These calculated values have been blurred a little, so none is exact.

Note on the (Ti$_\text{In}$ + Hf$_\text{In}$) complex in bixbyite In$_{2}$O$_{3}$ (Ia$\bar{3}$, cubic): complex binding energy (Hf$_\text{In}^{+1}$ + Ti$_\text{In}^{+1}$ ⇌ (Hf$_\text{In}$-Ti$_\text{In}$)$^{+2}$, energy cost of separating the pair) with approximate PBE0 is -0.1 eV.
The entry for the Mg–vacancy pair moving on the Ni sublattice in fluorite-type NiSi$_{2}$ (Fm$\bar{3}$m, cubic) (remark: In r2SCAN the search met a form with two or more host atoms on other elements' sites, 2.6 eV under the path's top; The r2SCAN search in 96 sites also met a path whose top is at only about 3.5 eV) records the approximate DFT (r2SCAN) E$_{m}$ (3D) as about 3.70 eV.
The table lists the approximate hybrid DFT (HSE06) metastable trap depth E$_{c}$ − E$_{t}$ (+3/+2) for O on C's site next to a vacancy of C in 4H-SiC (P63mc) as 2.8 eV.
Evaluating the complex binding energy (Ag$_\text{Zn}^{0}$ + Ga$_\text{Zn}^{+1}$ ⇌ (Ag$_\text{Zn}$-Ga$_\text{Zn}$)$^{+1}$, energy cost of separating the pair) for Ag on Zn's site next to Ga on Zn's site in wurtzite ZnO (P63mc) with approximate hybrid DFT (HSE06) gives about 0.0 eV.
If approximate hybrid DFT (HSE06) is used for C on Ga's site next to F on N's site in wurtzite GaN (P63mc), the resulting metastable trap depth E$_{c}$ − E$_{t}$ (+2/+1) is 0.3 eV.
